Predictions of a model fitted to DFT for real and hypothetical materials (not simulated directly)

Sn (space group I4_1/amd, no. 141), dilute Fe impurity by ML-r2SCAN => enthalpy of solution from the pure element 1.41 eV
CdNi6O7(01-13) surface (space group P-3m1, no. 164) by ML-r2SCAN+U => valence band maximum below the vacuum level 4.91 eV
cubic TiN(100) on cubic NaI(110), lattice match 3 by ML-r2SCAN+rVV10 (remark: this method failed a lab check) => work of interfacial separation 0.35 J m-2
β-In0.5Ga1.5O3/β-Al0.25Ga1.75O3 heterostructure, strained to β-Al0.25In0.5Ga1.25O3 (010) by an ML model of a dielectric-dependent hybrid+SOC (remark: this method failed a lab check) => ΔE_v (first layer relative to the second layer) -0.06 eV
In0.1875Al0.125Ga0.6875As0.1875P0.8125/AlAs heterostructure, strained to GaAs (001) by ML-HSE06+SOC (remark: this method failed a lab check) => ΔE_v (first layer relative to the second layer) 0.20 eV
Bi (space group C2/m, no. 12), dilute Au impurity by ML-r2SCAN+rVV10 => enthalpy of solution from the pure element 0.47 eV
FrNbTe2Br7 (space group C2/c) by ML-r2SCAN+rVV10 => predicted band gap E_g 0.76 eV
Bi2Sn3Te6 (space group R-3m, no. 166) by ML-r2SCAN+rVV10 (remark: without LO-TO splitting) => highest-frequency Γ mode without LO–TO splitting 143 1/cm
CoFeIn2GaO7 (space group P6_3mc, no. 186) by ML-r2SCAN+U => G 65 GPa
Sm2SiO4Se (space group Pbcm) by ML-HSE06 => high-frequency dielectric constant ε_∞ 4.61
orthorhombic Na3AgO2(001)/rhombohedral GaGeTe(0001) stack by ML-r2SCAN+rVV10 with HSE06 band edges => ΔE_v (film relative to the substrate) 0.20 eV
LaV5S14 (space group P2_1/c, no. 14) by ML-r2SCAN => m_h* 4.8 m₀
non-crystalline Al2O3-TiO2-HfO2 (molar ratio 38.9:37.5:23.6) by ML-r2SCAN with HSE06's shift (remark: a learned potential made the glass; this method failed a lab check) => predicted E_g (Tauc) 4.35 eV
non-crystalline SiO2-TiO2-Al2O3-ZnO (molar ratio 48.4:26.4:9.9:15.4) by ML-r2SCAN+rVV10 (remark: a learned potential made the glass) => E 81 GPa
LiSbSiO5(101) surface (space group C2/c, no. 15), from the bulk band edges by ML-r2SCAN => valence band maximum below the vacuum level 7.87 eV
β-Ga2O3/β-Al1.5Ga0.5O3 on β-Al0.5In0.5GaO3(001) by an ML model of a dielectric-dependent hybrid+SOC (remark: this method failed a lab check) => ΔE_c (second layer relative to the first layer) 1.21 eV